Estimates for ideal, clean interfaces

compound, functional, remark, W_sep [J m-2]
ScPt (110)/ThOTe (001), surrogate r2SCAN+rVV10, this method failed a lab check: work of separation, 0.8
P42/mnm TiO2(101) on R-3m KYS2(10-14), surrogate r2SCAN+rVV10, -, 0.7
YSi (111)/Hf3AlN (001), surrogate r2SCAN+rVV10, -, 2.5
HgIn (11-20)/Tm (0001), surrogate r2SCAN+rVV10, -, 2.6
CuSe2 (010)/Ni2Si (001), surrogate r2SCAN+rVV10, -, 2.1
In (001)/ZrW2 (110), surrogate r2SCAN+rVV10, -, 3.2
Mo(110) on YF3(001) (β-YF3 structure), surrogate r2SCAN+rVV10, this method failed a lab check: a work of adhesion's change between two substrates, 0.9
Fm-3m Co2MnAl(111) on Pm-3n Mo3Si(100), surrogate r2SCAN+rVV10, -, 4.9
I4/mmm NbGa3(001) on Pm-3m PaIr3(100), surrogate r2SCAN+rVV10, -, 4.1
Fe (111)/Ti5Se4 (110), surrogate r2SCAN+rVV10, -, 2
NaF (100)/AgGaS2 (101), surrogate r2SCAN+rVV10, -, 0.3
Fm-3m PmPo(100) on Fm-3m NiO(100), surrogate r2SCAN+rVV10, this method failed a lab check: work of separation, 1.1
YPt3 (111)/Sn (100), surrogate r2SCAN+rVV10, -, 2.4
I4/mmm HfH2(101) on I4/mmm In(001), surrogate r2SCAN+rVV10, -, 1.5
CdAs2O6 (10-11)/SnO2 (100), surrogate r2SCAN+rVV10, -, 1.2
TiAl (110)/CoGe (001), surrogate r2SCAN+rVV10, -, 4.3
Ta5Si3 (101)/Hf3AlN (001), surrogate r2SCAN+rVV10, -, 4.3
Fe (110)/BP (100), surrogate r2SCAN+rVV10, this method failed a lab check: work of separation, 3.8
P63/mmc La(0001) on Pm-3m YbPd(110), surrogate r2SCAN+rVV10, -, 2
Nb (110) deposited on CeO2 (110) (fluorite structure), surrogate r2SCAN+rVV10, this method failed a lab check: a work of adhesion's change between two substrates, 2.8
ScPt (110)/Zr (10-10), surrogate r2SCAN+rVV10, -, 3
C2/c Cu6Sn5(110) on Fm-3m Al(100), surrogate r2SCAN+rVV10, -, 2
Pbcn W2C(010) on P63/mmc Ta3AlC2(0001), surrogate r2SCAN+rVV10, -, 5.7
Al (001) deposited on OsO2 (101) (rutile structure), surrogate r2SCAN+rVV10, "this method has passed no lab check, and failed one on pairs that react", 3.6